* Sr₇ZrB₆O₁₈ in R-3, paired Sr-on-Zr and Zr-on-Sr antisites, charge: 0: ML-r²SCAN energy cost of swapping two nearby atoms 1.41 eV
* Sr(111) on B2O3(01−11) (trigonal boria structure): ML-r²SCAN+rVV10 with HSE06 band edges n-type Schottky barrier 1.80 eV
* film of Al(111) on N-terminated Ta₂N(−12−11): ML-r²SCAN+rVV10 (remark: this method failed a lab check) work of separation W_sep 2.74 J/m^2
* film of Ca(001) on Ta-terminated Ta₂N(10−11): ML-r²SCAN+rVV10 (remark: this method failed a lab check) work of separation W_sep 2.34 J/m^2